Within ML-DFT (r2SCAN), ordered Na1.5Li1.5YS3 (R-3, No. 148) (remark: without LO-TO splitting) is found to have a highest-frequency Γ mode without LO–TO splitting of 394 cm⁻¹.

SrTi0.5Zr0.5O3/LaScO3 (substrate: SrTiO3(001)) was studied in an ML model of a dielectric-dependent hybrid + SOC (remark: this method failed a lab check), where its CBO (LaScO3 relative to SrZr0.5Ti0.5O3) equals 1.82 eV.

Within ML-r²SCAN+rVV10 with HSE06 band edges, Fm-3m Na2Se(111) on F-43m AlSb(110) is found to have a VBO (Na2Se relative to AlSb) of -1.02 eV.

Pb0.5Ca0.5HfO3/KNbO3 (substrate: K0.5Na0.5Ta0.5Nb0.5O3(001)) was studied in an ML model of a dielectric-dependent hybrid + SOC (remark: this method failed a lab check), where its CBO (KNbO3 relative to Ca0.5Pb0.5HfO3) equals -2.43 eV.

Within ML-r²SCAN+U, Cu3PdO3 (P4122, No. 91) (remark: without LO-TO splitting) is found to have a highest-frequency Γ mode without LO–TO splitting of 631 cm⁻¹.

Within ML-hybrid DFT (HSE06), a substitutional N impurity at the Se site in Cu2HfTe2Se (C2/m, No. 12) (remark: further charges may be stable) is found to have a charge-state transition level (0/1−) referenced to the VBM of 0.02 eV.

the Y2SiO5(10-1)/Ca4Al6O13(100) heterointerface was studied in ML-r²SCAN+rVV10 with HSE06 band edges, where its VBO (Y2SiO5 relative to Ca4Al6O13) equals -0.07 eV.

Within ML-DFT (r2SCAN), the dilute limit of Mo doping in Au (gold) (Fm-3m, No. 225) is found to have an E_sol relative to the pure solute element of 1.35 eV.

a hexagonal NbN(10-10)/Hf3AlN(010) junction was studied in ML-r²SCAN+rVV10 (remark: this method failed a lab check), where its work per unit area to separate the interface into two free surfaces equals 4.53 J m-2.

NiV(PO4)2 (P21/m, No. 11) was studied in ML-PBEsol+U (remark: without LO-TO splitting), where its highest-frequency Γ mode without LO–TO splitting equals 1197 cm⁻¹.

Within ML-r²SCAN+rVV10, CrPS3 (C2/m, No. 12) is found to have a predicted VBM–CBM gap of 0.28 eV.

Ho(SeO3)Cl (Pnma, No. 62) was studied in ML-hybrid DFT (HSE06) (remark: 4f levels left out), where its predicted VBM–CBM gap equals 6.06 eV.

Within ML-hybrid DFT (HSE06), Rb2NaAmCl6 (Fm-3m, No. 225) is found to have a predicted VBM–CBM gap of 3.01 eV.

Within an ML model of a dielectric-dependent hybrid + SOC, LaGaO3/Sr0.5Ba0.5TiO3 (substrate: AgNbO3(001)) (remark: this method failed a lab check) is found to have a VBO (LaGaO3 relative to Ba0.5Sr0.5TiO3) of -0.33 eV.

Within ML-DFT (r2SCAN), AgMn deposited on amorphous ZrO2 (remark: a learned potential made the glass; this method failed a lab check) is found to have a WF_eff of 3.99 eV.

Ca3Cu4Ni4 (Immm, No. 71) was studied in ML-DFT (r2SCAN), where its ωp equals 3.52 eV.

Within ML-DFT (r2SCAN), Ca3La6Mg4In8Cu14 (R-3m, No. 166) is found to have a predicted VBM–CBM gap of 0.00 eV.

The (010) surface of VPO5 (P212121) (from the bulk band edges) was studied in ML-hybrid DFT (HSE06), where its ionization potential (IP) equals 9.85 eV.

AgOF2 (C2/m) was studied in ML-r²SCAN+rVV10, where its conduction-band effective mass equals 5.9 m_0.

Within ML-DFT (r2SCAN), a NbC/CdSe(0001) Schottky junction is found to have an interface energy E_int of 0.36 J m-2.

Within ML-DFT (r2SCAN), the (11-1) surface of K4(YO3)2·3H2O (C2/c) is found to have a surface formation energy of 0.38 J m-2.

Pm-3m K3OI(110) on Pnma Sr3SiO(100) was studied in ML-r²SCAN+rVV10 with HSE06 band edges, where its VBO (K3OI relative to Sr3SiO) equals -2.09 eV.

Within ML-r²SCAN+U, TlBa2MnO5 (P4/mmm) is found to have a conduction-band effective mass of 0.61 m_0.

a-Si0.44La0.4Y0.16O1.72 was studied in ML-DFT (r2SCAN) (remark: a learned potential made the glass), where its formation energy per atom equals -3.43 eV/atom.

Within ML-r²SCAN+rVV10 with HSE06 band edges, WC(10-10) on a Bi2Te3(0001) substrate (remark: this method failed a lab check) is found to have a Schottky barrier height for electrons of -0.31 eV.

Within ML-r²SCAN+rVV10, amorphous magnesium tungsten oxynitride (W/(Mg+W) = 0.41, N/(N+O) = 0.38) (remark: a learned potential made the glass) is found to have a mass density of 5.63 g/cm3.

SeV2F8 (P-1) (at 300 K) was studied in ML-r²SCAN+rVV10, where its lattice contribution to thermal conductivity in the isotopically pure limit equals 1.62 W/(m K).

Ba3IrC4 (C2/m, No. 12) was studied in ML-DFT (r2SCAN), where its ρ(300 K) equals 61 μΩ·cm.

amorphous Pb0.62Mo0.3B0.08 alloy was studied in ML-DFT (r2SCAN) (remark: a learned potential made the glass; the modulus is about 15% above a fully relaxed glass's), where its modulus of elasticity equals 40.4 GPa.

Within ML-r²SCAN+rVV10, a-Zn0.36Hf0.32Mg0.32O1.32 (remark: a learned potential made the glass) is found to have a mass density of 6.49 g/cm3.

Within ML-DFT (r2SCAN), a (10-1)-oriented surface of dolerophanite (copper oxysulfate) (from the bulk band edges) is found to have an ionization potential (IP) of 7.13 eV.

a Ni(100)/BaCu4S3(011) junction was studied in ML-r²SCAN+rVV10 (remark: this method failed a lab check), where its work per unit area to separate the interface into two free surfaces equals 2.37 J m-2.